These calculated values have been blurred a little, so none is exact

1. SnO2 [P42/mnm], migration of interstitial nickel, rutile, charge +2, unpaired electrons: 2: approximate r2SCAN (remark: By the program's test, r2SCAN's top is a crossing of two electronic states, and not a smooth saddle) activation energy for migration (along [0 0 1]) 1.32 eV
2. SiGe, interstitial Fe atoms [+1], ordered zinc-blende, unpaired electrons: 3: approximate r2SCAN (remark: The search reached its limit of time before it had tried every likely hop, so a lower path is likelier than usual) migration barrier (in all three dimensions) 0.61 eV
3. GeO2 [P3121], Mo migration by the interstitial mechanism, α-quartz, charge +2, unpaired electrons: 2: approximate HSE06 energy barrier for diffusion (excluding formation) (along [0 0 1]) 0.98 eV
4. SrTiO3 [I4/mcm], Ag migration by the interstitial mechanism, tetragonal, charge +2, unpaired electrons: 1: approximate r2SCAN energy barrier for diffusion (excluding formation) (in all three dimensions) 2.1 eV
5. ZrO2 [P21/c], interstitial chlorine diffusion, monoclinic, charge +1: approximate r2SCAN (remark: The r2SCAN search in 96 sites also met a path whose top is at only about 1.2 eV) migration barrier (within the (1 0 0) plane) 1.32 eV
6. BN [F-43m], Cl in interstitial configuration in charge state -1, zinc-blende: approximate HSE06 (remark: The final single points moved r2SCAN's barrier by +0.13 eV, so it depends on the k-points, or on which electronic state a run finds; At the highest saddle the closed shell isn't the lowest electronic state; If the spin changes on the way, to 2 unpaired electrons, the barrier in r2SCAN in the smaller cell could be as low as 2.69 eV) migration barrier (in all three dimensions) 3.07 eV
7. zinc-blende AlAs, interstitially diffusing Co in charge state +1, unpaired electrons: 2: approximate r2SCAN migration barrier (in all three dimensions) 0.76 eV
8. fluorite CaF2, interstitial Pt atoms with charge 0: approximate r2SCAN energy barrier for diffusion (excluding formation) (in all three dimensions) 1.1 eV